Machine-learning estimates, not calculations

Crystal & Functional & Work of separation per unit area [J/m²] \\
\hline
film of cubic C(100) on hexagonal BaAgP(10$\bar{1}$0) & surrogate r²SCAN+rVV10 & 1.2 \\
film of tetragonal TaO$_2$(100) on orthorhombic PdGe(011) & surrogate r²SCAN+rVV10 & 0.8 \\